Machine-learning estimates, not calculations

compound  case  theory  remark  transition level above valence band (+1/0) [eV]
silicon  nearest-neighbor pair of an extra, interstitial Si atom and a Li_i interstitial  ML-HSE06  shallow levels aren't counted  0.6